At the ML-r2SCAN+rVV10 with HSE06 band edges level, Pmn21 Ag3PS4 (110) on top of Fd-3m Si (100), lattice match 2 shows a valence band offset ΔEv (positive if lower in the substrate) of -0.73 eV.

According to ML-r2SCAN+rVV10 with HSE06 band edges, R-3m BaTiF6 (10-10) on top of F-43m BP (111)B has a valence band offset ΔEv (positive if lower in the substrate) of -5.15 eV.

At the ML-r2SCAN+rVV10 with HSE06 band edges level, Fm-3m NaBr (100) on top of I4/mmm Ca4Sb2O (001) shows a valence band offset ΔEv (positive if lower in the substrate) of -3.46 eV.

According to ML-r2SCAN+rVV10 with HSE06 band edges, Ia-3d Y3Al5O12 (110) on top of P4mm BaTiO3 (100) has a valence band offset ΔEv (positive if lower in the substrate) of -0.51 eV.

At the ML-r2SCAN+rVV10 with HSE06 band edges level, Pnnm OsSb2 (101) on top of Pmn21 Te2SO7 (010) shows a valence band offset ΔEv (positive if lower in the substrate) of 4.19 eV.

According to ML-r2SCAN+rVV10 with HSE06 band edges, F-43m ZnS (110) on top of I-42d CuGaS2 (110), lattice match 2 has a valence band offset ΔEv (positive if lower in the substrate) of -0.90 eV.

According to ML-r2SCAN+rVV10 with HSE06 band edges, I4/mmm Sr2ZnN2 (110) on top of F-43m InSb (111)B has a valence band offset ΔEv (positive if lower in the substrate) of -1.11 eV.

According to ML-r2SCAN+rVV10 with HSE06 band edges, Pnma SnS (100) on top of Fd-3m Si (100) has a valence band offset ΔEv (positive if lower in the substrate) of -0.16 eV.